ML estimates (not simulated directly).

With ML-HSE06, we obtain for BeGeSbP in #9 an optical anisotropy Δn of 0.14. With ML-r²SCAN and r²SCAN+rVV10, we obtain for Zr2CoIrSb2 in Pm an optical anisotropy Δn of 0.02.